Learned estimates of DFT results for possibly hypothetical materials (not first-principles results)

| Compound | Functional | Remark | Estimated gap without tail states [eV] |
|---|---|---|---|
| As33Si10Se57 glass | ML-r2SCAN+D3 | a learned potential made the glass | 1.86 |